N2TaZn (No. 51), neutral missing N atom (v_N), N-rich by ML-r²SCAN → formation energy 2.00 eV
amorphous Y72Hf28 oxide by ML-r²SCAN+rVV10 (remark: a learned potential made the glass) → Young's modulus E 121 GPa
tetragonal strontium magnesium tungstate by ML-r²SCAN+rVV10 → hole effective mass m_h* 2.24 m0
Hf2O10Zr3 (No. 136) by ML-DD-RSH-CAM → predicted band gap 6.59 eV
In0.4375Ga0.5625As0.3125P0.6875/In0.3125Al0.5625Ga0.125Sb heterojunction, strained to GaSb (110) by ML-HSE06 + SOC (remark: this method failed a lab check) → ΔE_v (In0.4375Ga0.5625As0.3125P0.6875 relative to In0.3125Al0.5625Ga0.125Sb) -0.49 eV
Ta(110)/LaB6(111) (calcium hexaboride type) interface by ML-r²SCAN+rVV10 (remark: this method failed a lab check) → work of separation 3.30 J/m2
3C-SiC(110) covered by RhBi by ML-r²SCAN with HSE06 band edges (remark: this method failed a lab check) → n-type barrier height 0.73 eV
In0.25Ga0.75As0.4375P0.5625/Al0.75Ga0.25As0.5625Sb0.4375 heterojunction, strained to Ge (110) by ML-HSE06 + SOC (remark: this method failed a lab check) → ΔE_c (Al0.75Ga0.25As0.5625Sb0.4375 relative to In0.25Ga0.75As0.4375P0.5625) -0.08 eV